{"formula": "R-3m Sb(0001) on R-3m KLuS2(0001)", "xc": "ML-r²SCAN+rVV10", "remark": "this method failed a lab check", "W_sep [J m⁻²]": 0.3}
{"formula": "Se84Ge9Te7 glass", "xc": "ML-r²SCAN with HSE06's shift", "remark": "a learned potential made the glass; this method failed a lab check", "estimated optical band gap (Tauc) [eV]": 1.4}
{"formula": "VPt2 on AlGaSb2(001)", "xc": "ML-r2SCAN meta-GGA", "interfacial energy [J m⁻²]": 0.1}
{"formula": "As4S5", "sg": "P21/m", "case": "interstitial H", "xc": "an ML model of the study of a defect (r²SCAN+rVV10, against HSE06's band edges)", "remark": "further charges may be stable", "defect formation energy (DFE) with E_F at the center of the band gap, under defect-favoring growth conditions [eV]": 1.4}